Surrogate-model predictions

{"formula": "m-zirconium dioxide", "case": "In_{Zr}-C_{i}", "xc": "ML-estimated hybrid DFT (HSE06)", "remark": "shallow levels aren't counted", "transition level above valence band (+3/0) [eV]": 3.04}
{"formula": "magnesia (MgO)", "case": "La_{Mg}-Zr_{Mg}", "xc": "surrogate hybrid DFT (HSE06)", "remark": "shallow levels aren't counted", "transition level above valence band (+3/+2) [eV]": 4.26}
{"formula": "hexagonal germania", "case": "Ga_{Ge}-Li_{Ge}", "xc": "surrogate hybrid DFT (HSE06)", "remark": "shallow levels aren't counted", "transition level above valence band (-1/-2) [eV]": 2.73}
{"formula": "gallium(III) nitride (GaN)", "case": "v_{Ga}-v_{Ga}", "xc": "ML-predicted hybrid DFT (HSE06)", "remark": "shallow levels aren't counted", "transition level above valence band (-3/-4) [eV]": 2.67}
{"formula": "β-silicon nitride", "sg": "#176", "case": "Sb_{Si}-Sr_{Si}", "xc": "surrogate hybrid DFT (HSE06)", "remark": "shallow levels aren't counted", "transition level above valence band (+2/+1) [eV]": 0.1}
{"formula": "germanium (Ge)", "case": "Nb_{Ge}-P_{Ge}", "xc": "ML-hybrid DFT (HSE06)", "remark": "shallow levels aren't counted", "transition level above valence band (+2/0) [eV]": 0.26}
{"formula": "disilicon dinitride oxide (Si2N2O)", "sg": "#36", "case": "v_{N}-Cu_{i}", "xc": "ML-predicted hybrid DFT (HSE06)", "remark": "shallow levels aren't counted", "transition level above valence band (0/-1) [eV]": 5.03}
{"formula": "m-hafnia", "case": "Lu_{Hf}-Co_{i}", "xc": "estimated hybrid DFT (HSE06)", "remark": "shallow levels aren't counted", "transition level above valence band (+2/+1) [eV]": 1.57}